1. amorphous Se-As-Ag (39 at.% As and 21 at.% Ag, balance Se): ML-r²SCAN with HSE06's shift (remark: a learned potential made the glass; this method failed a lab check) estimated Tauc gap 0.76 eV
2. MnGe4Bi2S9 (space group P1): ML-r²SCAN and r²SCAN+rVV10 electronic permittivity 9.2
3. HfTa (space group P4/nmm): ML-r2SCAN meta-GGA phonon-limited resistivity at 300 K 42.4 μΩ cm
4. SnTa₂O₆ (space group P-31m): ML-r2SCAN meta-GGA shear modulus 46.5 GPa
5. Al-terminated Ti₂AlC(0001) (211 MAX structure) covered by Ag(001): ML-r²SCAN+rVV10 (remark: this method failed a lab check) work of separation 2.36 J/m²
6. BiSnS (space group Pnma), Bi and S on each other's sites, charge: 0: ML-r²SCAN+rVV10 energy to exchange two nearby atoms 0.93 eV
7. graphite–MoSi₂N₄ monolayer interface: ML-r²SCAN+rVV10 with HSE06 band edges (remark: this method failed a lab check) electron barrier 0.98 eV
8. SrNbVO₆ (space group Pna2₁): ML-r²SCAN+U bulk modulus 114 GPa
9. Immm Nb₃B₄(011)/Cmc2₁ Si₂N₂O(010): ML-r²SCAN+rVV10 with HSE06 band edges (remark: this method failed a lab check) electron barrier 3.70 eV
10. TbMoO₄Cl (space group C2/m): ML-r2SCAN meta-GGA (remark: without LO-TO splitting) highest zone-center phonon 970 cm⁻¹
11. R-3m Sb(0001)/Pnma Sn₂S₃(001): ML-r²SCAN+rVV10 with HSE06 band edges (remark: this method failed a lab check) electron barrier 0.24 eV
12. RhBi deposited on H-terminated diamond(001): ML-r²SCAN with HSE06 band edges (remark: this method failed a lab check) electron barrier 4.91 eV
13. BaLa deposited on amorphous Al₂O₃: ML-r2SCAN meta-GGA (remark: a learned potential made the glass; this method failed a lab check) effective work function 3.28 eV
14. fcc elemental lithium, isolated Pt impurity: ML-r2SCAN meta-GGA heat of solution from its element -1.99 eV
15. TaCd deposited on amorphous Al₂O₃: ML-r2SCAN meta-GGA (remark: a learned potential made the glass; this method failed a lab check) effective work function 3.85 eV
16. Sr₃Ga₂S₆ (space group C2/c), Ga vacancy hopping, ion charge: 1, path: the easiest: ML-r²SCAN on a learned potential's paths migration barrier 1.14 eV
17. TlAgThCl6 (space group P-31c): ML-HSE06 hybrid DFT estimated band gap 4.82 eV
18. B₃AlO₆ (space group R-3), Va_O⁰ center, O-rich conditions: ML-r2SCAN meta-GGA formation energy 6.46 eV
19. Ba₁₂Na₃Zn₂Cd₉Co₈ (space group P-3m1): ML-r2SCAN meta-GGA estimated band gap 0.00 eV
20. TiGe₃N₅ (space group Pnma): ML-r²SCANh formation energy -0.46 eV per atom
21. Ac2Sb3O9H3 (space group Pmna): ML-r2SCAN meta-GGA electron effective mass 0.94 electron masses
22. PuLaN₂ (space group R-3c): ML-r2SCAN meta-GGA formation energy -1.55 eV per atom
23. BaHgO₂ (space group Pnma), Hg vacancy hopping, ion charge: 2, path: the easiest: ML-r²SCAN on a learned potential's paths migration barrier 1.02 eV
24. Sc4Ru2RhGa (space group Imm2), (010) surface: ML-r2SCAN meta-GGA work function 3.90 eV
25. Be3ZnFe2GeN6 (space group I-42m): ML-r²SCAN+rVV10 mean lattice thermal conductivity with one isotope of each element at 300 K by the Boltzmann equation in r2SCAN 44 W/(m K)
26. Ba4Co4Ga (space group C2/m): ML-r2SCAN meta-GGA shear modulus 9.6 GPa
27. amorphous Fe58Si29Zr13 oxide: ML-r2SCAN meta-GGA (remark: a learned potential made the glass) static dielectric constant 11.0
28. NdCo9SiAg (space group P6322): ML-r2SCAN meta-GGA plasma frequency 3.39 eV
29. Nb₂PdAl (112) (space group P4/mmm): ML-r2SCAN meta-GGA work function 4.24 eV
30. Ca₃NiO₄ (0001) (space group R-3c): ML-r²SCAN+rVV10 ionization energy 4.33 eV
31. SrLa₂Br₈ (space group C2/m): ML-r²SCAN+rVV10 electron effective mass 10.0 electron masses
32. AlO (aluminium(II) oxide) (space group Pnnm): ML-r²SCAN+rVV10 shear modulus 44.4 GPa